Predictions of a model fitted to DFT for known or invented materials (not calculations):

We ran ML-HSE06 + spin-orbit coupling on In0.6875Ga0.3125As/Al0.9375Ga0.0625As0.375Sb0.625 on InP(110) (remark: this method failed a lab check) and found that its E$_v$(In$_{0.6875}$Ga$_{0.3125}$As) - E$_v$(Al$_{0.9375}$Ga$_{0.0625}$As$_{0.375}$Sb$_{0.625}$) is -0.10 eV.
When AlGaN (12.5% Al)/ZnO on a (0001) Al$_{0.625}$Ga$_{0.375}$N substrate is calculated with ML-HSE06 + spin-orbit coupling (remark: this method failed a lab check), the E$_v$(Al$_{0.125}$Ga$_{0.875}$N) - E$_v$(ZnO) is -0.21 eV.
When In$_{0.25}$Al$_{0.75}$As$_{0.3125}$P$_{0.6875}$/AlP on a (001) GaAs substrate is calculated with ML-HSE06 + spin-orbit coupling (remark: this method failed a lab check), the E$_v$(In$_{0.25}$Al$_{0.75}$As$_{0.3125}$P$_{0.6875}$) - E$_v$(AlP) is 0.21 eV.
We ran ML-HSE06 + spin-orbit coupling on Si0.25Ge0.75/Mg0.0625Cd0.9375Se on Si(110) (remark: this method failed a lab check) and found that its E$_v$(Si$_{0.25}$Ge$_{0.75}$) - E$_v$(Mg$_{0.0625}$Cd$_{0.9375}$Se) is 0.99 eV.
When In$_{0.1875}$Al$_{0.125}$Ga$_{0.6875}$As/ZnSe on a (001) AlAs substrate is calculated with ML-HSE06 + spin-orbit coupling (remark: this method failed a lab check), the E$_v$(In$_{0.1875}$Al$_{0.125}$Ga$_{0.6875}$As) - E$_v$(ZnSe) is 0.91 eV.
When AlAsSb (50% Sb)/InAlAs (62.5% In) on a (110) GaAs substrate is calculated with ML-HSE06 + spin-orbit coupling (remark: this method failed a lab check), the E$_v$(AlAs$_{0.5}$Sb$_{0.5}$) - E$_v$(In$_{0.625}$Al$_{0.375}$As) is 0.16 eV.
We ran ML-HSE06 + spin-orbit coupling on In$_{0.0625}$Al$_{0.9375}$As$_{0.5}$P$_{0.5}$/In$_{0.5}$Al$_{0.5}$As$_{0.75}$P$_{0.25}$ on a (001) Al$_{0.6875}$Ga$_{0.3125}$P substrate (remark: this method failed a lab check) and found that its E$_v$(In$_{0.0625}$Al$_{0.9375}$As$_{0.5}$P$_{0.5}$) - E$_v$(In$_{0.5}$Al$_{0.5}$As$_{0.75}$P$_{0.25}$) is -0.57 eV.
When In0.0625Al0.5625Ga0.375As/AlAs0.8125Sb0.1875 on GaAs(001) is calculated with ML-HSE06 + spin-orbit coupling (remark: this method failed a lab check), the E$_v$(In$_{0.0625}$Al$_{0.5625}$Ga$_{0.375}$As) - E$_v$(AlAs$_{0.8125}$Sb$_{0.1875}$) is -0.11 eV.
When Al$_{0.125}$Ga$_{0.875}$As$_{0.5}$P$_{0.5}$/GaP on a (001) GaAs substrate is calculated with ML-HSE06 + spin-orbit coupling (remark: this method failed a lab check), the E$_v$(Al$_{0.125}$Ga$_{0.875}$As$_{0.5}$P$_{0.5}$) - E$_v$(GaP) is 0.06 eV.
We ran ML-HSE06 + spin-orbit coupling on CdMgTe (62.5% Cd)/MgSTe (68.75% Te) on a (110) GaSb substrate (remark: this method failed a lab check) and found that its E$_v$(Cd$_{0.625}$Mg$_{0.375}$Te) - E$_v$(MgS$_{0.3125}$Te$_{0.6875}$) is 0.75 eV.
We ran ML-HSE06 + spin-orbit coupling on In$_{0.5}$Al$_{0.3125}$Ga$_{0.1875}$As/In$_{0.5}$Al$_{0.125}$Ga$_{0.375}$As$_{0.5}$P$_{0.5}$ on a (001) GaAs substrate (remark: this method failed a lab check) and found that its E$_v$(In$_{0.5}$Al$_{0.3125}$Ga$_{0.1875}$As) - E$_v$(In$_{0.5}$Al$_{0.125}$Ga$_{0.375}$As$_{0.5}$P$_{0.5}$) is 0.19 eV.
We ran ML-HSE06 + spin-orbit coupling on Hg$_{0.625}$Zn$_{0.1875}$Cd$_{0.1875}$S$_{0.125}$Se$_{0.875}$/In$_{0.0625}$Al$_{0.5}$Ga$_{0.4375}$Sb on a (001) AlSb substrate (remark: this method failed a lab check) and found that its E$_v$(Hg$_{0.625}$Zn$_{0.1875}$Cd$_{0.1875}$S$_{0.125}$Se$_{0.875}$) - E$_v$(In$_{0.0625}$Al$_{0.5}$Ga$_{0.4375}$Sb) is -0.67 eV.
When In$_{0.0625}$Al$_{0.9375}$As$_{0.5}$P$_{0.5}$/GaPSb (18.75% Sb) on a (001) In$_{0.3125}$Ga$_{0.6875}$As substrate is calculated with ML-HSE06 + spin-orbit coupling (remark: this method failed a lab check), the E$_v$(In$_{0.0625}$Al$_{0.9375}$As$_{0.5}$P$_{0.5}$) - E$_v$(GaP$_{0.8125}$Sb$_{0.1875}$) is -0.68 eV.
When In0.5625Ga0.4375As/Cd0.875Mg0.125S0.875Se0.125 on AlP(001) is calculated with ML-HSE06 + spin-orbit coupling (remark: this method failed a lab check), the E$_v$(In$_{0.5625}$Ga$_{0.4375}$As) - E$_v$(Cd$_{0.875}$Mg$_{0.125}$S$_{0.875}$Se$_{0.125}$) is 1.57 eV.
When AlAs0.5625Sb0.4375/InAs0.5P0.5 on GaSb(001) is calculated with ML-HSE06 + spin-orbit coupling (remark: this method failed a lab check), the E$_v$(AlAs$_{0.5625}$Sb$_{0.4375}$) - E$_v$(InAs$_{0.5}$P$_{0.5}$) is 0.14 eV.
We ran ML-HSE06 + spin-orbit coupling on In0.75Al0.1875Ga0.0625As0.625Sb0.375/ZnS0.375Te0.625 on GaSb(110) (remark: this method failed a lab check) and found that its E$_v$(In$_{0.75}$Al$_{0.1875}$Ga$_{0.0625}$As$_{0.625}$Sb$_{0.375}$) - E$_v$(ZnS$_{0.375}$Te$_{0.625}$) is 0.49 eV.
We ran ML-HSE06 + spin-orbit coupling on In0.875Ga0.125As/In0.3125Al0.6875As0.5Sb0.5 on GaSb(001) (remark: this method failed a lab check) and found that its E$_v$(In$_{0.875}$Ga$_{0.125}$As) - E$_v$(In$_{0.3125}$Al$_{0.6875}$As$_{0.5}$Sb$_{0.5}$) is -0.05 eV.
We ran ML-HSE06 + spin-orbit coupling on In$_{0.625}$Ga$_{0.375}$As$_{0.875}$P$_{0.125}$/CdSe on a (001) GaAs substrate (remark: this method failed a lab check) and found that its E$_v$(In$_{0.625}$Ga$_{0.375}$As$_{0.875}$P$_{0.125}$) - E$_v$(CdSe) is 0.72 eV.
When GaAs0.75P0.25/In0.625Al0.3125Ga0.0625P on In0.125Al0.875As(001) is calculated with ML-HSE06 + spin-orbit coupling (remark: this method failed a lab check), the E$_v$(GaAs$_{0.75}$P$_{0.25}$) - E$_v$(In$_{0.625}$Al$_{0.3125}$Ga$_{0.0625}$P) is 0.60 eV.
When In$_{0.0625}$Ga$_{0.9375}$As$_{0.1875}$P$_{0.8125}$/In$_{0.125}$Al$_{0.375}$Ga$_{0.5}$P on a (001) GaAs substrate is calculated with ML-HSE06 + spin-orbit coupling (remark: this method failed a lab check), the E$_v$(In$_{0.0625}$Ga$_{0.9375}$As$_{0.1875}$P$_{0.8125}$) - E$_v$(In$_{0.125}$Al$_{0.375}$Ga$_{0.5}$P) is 0.31 eV.
We ran ML-HSE06 + spin-orbit coupling on GaAsP (12.5% P)/AlAsSb (6.25% Sb) on a (001) GaSb substrate (remark: this method failed a lab check) and found that its E$_v$(GaAs$_{0.875}$P$_{0.125}$) - E$_v$(AlAs$_{0.9375}$Sb$_{0.0625}$) is 0.45 eV.
When Ge/SiGe (34.375% Ge) on a (001) Si substrate is calculated with ML-HSE06 + spin-orbit coupling (remark: this method failed a lab check), the E$_v$(Ge) - E$_v$(Si$_{0.65625}$Ge$_{0.34375}$) is 0.70 eV.
When SiSn (6.25% Sn)/Si$_{0.25}$Ge$_{0.625}$Sn$_{0.125}$ on a (001) Si$_{0.625}$Ge$_{0.375}$ substrate is calculated with ML-HSE06 + spin-orbit coupling (remark: this method failed a lab check), the E$_v$(Si$_{0.9375}$Sn$_{0.0625}$) - E$_v$(Si$_{0.25}$Ge$_{0.625}$Sn$_{0.125}$) is -0.79 eV.
We ran ML-HSE06 + spin-orbit coupling on InAlSb (18.75% In)/In$_{0.0625}$Ga$_{0.9375}$As$_{0.25}$Sb$_{0.75}$ on a (001) InAs substrate (remark: this method failed a lab check) and found that its E$_v$(In$_{0.1875}$Al$_{0.8125}$Sb) - E$_v$(In$_{0.0625}$Ga$_{0.9375}$As$_{0.25}$Sb$_{0.75}$) is -0.21 eV.
When AlGaN (62.5% Al)/InGaN (18.75% In) on a (10$\bar{1}$0) ZnO substrate is calculated with ML-HSE06 + spin-orbit coupling (remark: this method failed a lab check), the E$_v$(Al$_{0.625}$Ga$_{0.375}$N) - E$_v$(In$_{0.1875}$Ga$_{0.8125}$N) is -0.45 eV.
When In0.5625Ga0.4375As/InP on In0.625Al0.375As(001) is calculated with ML-HSE06 + spin-orbit coupling (remark: this method failed a lab check), the E$_v$(In$_{0.5625}$Ga$_{0.4375}$As) - E$_v$(InP) is 0.42 eV.
When ZnCdSe (68.75% Zn)/ZnSeTe (6.25% Te) on a (001) GaAs substrate is calculated with ML-HSE06 + spin-orbit coupling (remark: this method failed a lab check), the E$_v$(Zn$_{0.6875}$Cd$_{0.3125}$Se) - E$_v$(ZnSe$_{0.9375}$Te$_{0.0625}$) is -0.06 eV.
We ran ML-HSE06 + spin-orbit coupling on InAsSb (56.25% Sb)/In$_{0.75}$Al$_{0.25}$As$_{0.6875}$P$_{0.3125}$ on a (110) InP substrate (remark: this method failed a lab check) and found that its E$_v$(InAs$_{0.4375}$Sb$_{0.5625}$) - E$_v$(In$_{0.75}$Al$_{0.25}$As$_{0.6875}$P$_{0.3125}$) is 1.06 eV.
We ran ML-HSE06 + spin-orbit coupling on GaAs/In$_{0.5}$Ga$_{0.5}$As$_{0.9375}$P$_{0.0625}$ on a (001) ZnTe substrate (remark: this method failed a lab check) and found that its E$_v$(GaAs) - E$_v$(In$_{0.5}$Ga$_{0.5}$As$_{0.9375}$P$_{0.0625}$) is 0.17 eV.
We ran ML-HSE06 + spin-orbit coupling on ZnSeTe (6.25% Te)/Sn on a (110) Ge substrate (remark: this method failed a lab check) and found that its E$_v$(ZnSe$_{0.9375}$Te$_{0.0625}$) - E$_v$(Sn) is -1.58 eV.
We ran ML-HSE06 + spin-orbit coupling on InAlN (31.25% In)/InGaN (6.25% In) on a (0001) In$_{0.125}$Ga$_{0.875}$N substrate (remark: this method failed a lab check) and found that its E$_v$(In$_{0.3125}$Al$_{0.6875}$N) - E$_v$(In$_{0.0625}$Ga$_{0.9375}$N) is -0.10 eV.
We ran ML-HSE06 + spin-orbit coupling on GaSb/InGaP (75% In) on a (001) GaSb substrate (remark: this method failed a lab check) and found that its E$_v$(GaSb) - E$_v$(In$_{0.75}$Ga$_{0.25}$P) is 0.69 eV.